| crystal | space group | theory | elastic stiffness constant C$_{13}$ [GPa] |
|---|---|---|---|
| tetragonal Ca$_2$Pt$_4$ZnGe$_3$ | #115 | ML-r²SCAN | 114 |